Estimated by a model fitted to DFT

monoclinic TiS3 (001) deposited on monoclinic Ba3P14 (010)
functional: estimated r2SCAN+rVV10
work of separation W_sep: 0.24 J/m²

hexagonal Ru (0001) deposited on monoclinic CoGe (110)
functional: estimated r2SCAN+rVV10
work of separation W_sep: 4.32 J/m²

monoclinic TaAs2 (20-1) deposited on cubic PbS (100)
functional: estimated r2SCAN+rVV10
remark: this method failed a lab check: work of separation
work of separation W_sep: 0.75 J/m²

cubic CoSi (110) deposited on α-Th (111)
functional: estimated r2SCAN+rVV10
work of separation W_sep: 3.38 J/m²

I41/amd Mo2N(001) on Pm-3m MgAg(110)
functional: estimated r2SCAN+rVV10
work of separation W_sep: 2.31 J/m²

P-3m1 Sc2C(0001) on Pm-3m FeCo(110)
functional: estimated r2SCAN+rVV10
work of separation W_sep: 3.62 J/m²

cubic CoAl (100) deposited on tetragonal BaO2 (001)
functional: estimated r2SCAN+rVV10
remark: this method failed a lab check: work of separation
work of separation W_sep: 4.07 J/m²

hexagonal Zn (0001) deposited on triclinic CaGe2O5 (010)
functional: estimated r2SCAN+rVV10
remark: this method failed a lab check: work of separation
work of separation W_sep: 0.52 J/m²

cubic SrMg (111) deposited on rhombohedral LiRhO2 (0001)
functional: estimated r2SCAN+rVV10
remark: this method failed a lab check: work of separation
work of separation W_sep: 1.88 J/m²

cubic ZrC (100) deposited on tetragonal WSi2 (110)
functional: estimated r2SCAN+rVV10
work of separation W_sep: 2.73 J/m²

NaTl-type LiGa (110) deposited on orthorhombic BaCu2Se2 (001)
functional: estimated r2SCAN+rVV10
remark: this method failed a lab check: work of separation
work of separation W_sep: 1.61 J/m²

AgMg (110) deposited on delafossite-structured PdCoO2 (01−11)
functional: estimated r2SCAN+rVV10
remark: this method has passed no lab check, and failed one on pairs that react
work of separation W_sep: 2.56 J/m²

hexagonal PtSb (10-10) deposited on hexagonal Nb2AlC (0001)
functional: estimated r2SCAN+rVV10
work of separation W_sep: 3.41 J/m²

cubic ZrC (100) deposited on cubic ScPt (110)
functional: estimated r2SCAN+rVV10
work of separation W_sep: 2.18 J/m²

L12 NbRh3 (110) deposited on α-MoB (001)
functional: estimated r2SCAN+rVV10
work of separation W_sep: 4.78 J/m²

hexagonal Tc (10-11) deposited on rhombohedral Ga2O3 (01-12)
functional: estimated r2SCAN+rVV10
remark: this method failed a lab check: work of separation
work of separation W_sep: 2.38 J/m²

tetragonal HfH2 (112) deposited on tetragonal W5Si3 (110)
functional: estimated r2SCAN+rVV10
work of separation W_sep: 3.12 J/m²

Cmcm HfGe2(001) on I-42d ZnSnSb2(110)
functional: estimated r2SCAN+rVV10
remark: this method failed a lab check: work of separation
work of separation W_sep: 1.08 J/m²

Hf(0001) on TiSi2(010) (C49 structure)
functional: estimated r2SCAN+rVV10
remark: this method has passed no lab check, and failed one on pairs that react
work of separation W_sep: 3.9 J/m²

hexagonal Pt2B (0001) deposited on TiO2 (101) [I4_1/amd]
functional: estimated r2SCAN+rVV10
remark: this method failed a lab check: work of separation
work of separation W_sep: 1.01 J/m²

Pm-3m LuPd(110) on I41/amd ScPO4(110)
functional: estimated r2SCAN+rVV10
remark: this method failed a lab check: work of separation
work of separation W_sep: 1.22 J/m²

tetragonal CuAu (001) deposited on rhombohedral GaF3 (11-20)
functional: estimated r2SCAN+rVV10
remark: this method failed a lab check: work of separation
work of separation W_sep: 0.95 J/m²

tetragonal PdHg (101) deposited on rhombohedral B (10-11)
functional: estimated r2SCAN+rVV10
remark: this method failed a lab check: work of separation
work of separation W_sep: 2.51 J/m²

P63/mmc Ru(0001) on Pm-3m VRh3(111)
functional: estimated r2SCAN+rVV10
work of separation W_sep: 5.84 J/m²

Ba (110) deposited on anti-CdI2-structured Nb2C (01−12)
functional: estimated r2SCAN+rVV10
remark: this method has passed no lab check, and failed one on pairs that react
work of separation W_sep: 1.65 J/m²

chalcopyrite CuInTe2 (103) deposited on orthorhombic CaSc2O4 (100)
functional: estimated r2SCAN+rVV10
work of separation W_sep: 0.69 J/m²

Td-TaIrTe4 (001) deposited on monoclinic ZrTe3 (10-1)
functional: estimated r2SCAN+rVV10
work of separation W_sep: 0.33 J/m²

cubic LaMg (100) deposited on B2 TbMg (111)
functional: estimated r2SCAN+rVV10
work of separation W_sep: 1.6 J/m²

hexagonal LiPd (10-11) deposited on monoclinic NbSb2 (001)
functional: estimated r2SCAN+rVV10
work of separation W_sep: 2.19 J/m²

TiSi2 (010) [Cmcm] deposited on TaN (10-10) [P-62m]
functional: estimated r2SCAN+rVV10
work of separation W_sep: 3.68 J/m²

F-43m NbFeSb(110) on P31c Ge3N4(10-10)
functional: estimated r2SCAN+rVV10
work of separation W_sep: 2.86 J/m²

orthorhombic CaTi2O4 (021) deposited on cubic FeCo (110)
functional: estimated r2SCAN+rVV10
work of separation W_sep: 3.55 J/m²